| Crystal | Space group | System | Functional | Remark | Charge-state transition level (0/−) referenced to the VBM [eV] |
|---|---|---|---|---|---|
| Ca2(Se2O5)(SeO3) | P-1 | Li on Ca's site | ML-r²SCAN with HSE06 band edges | further charges may be stable | 1.49 |
| SrCuAlSi2S7 | No. 144 | magnesium substitutional on aluminum | ML-DD-RSH-CAM | further charges may be stable | 1.31 |
| Sr3In2P4 | No. 58 | lithium substitutional on strontium | ML-DFT-HSE06 | further charges may be stable | 0.02 |
| MoTe2 | No. 187 | vanadium substitutional on molybdenum | ML-DD-RSH-CAM | further charges may be stable | 0.37 |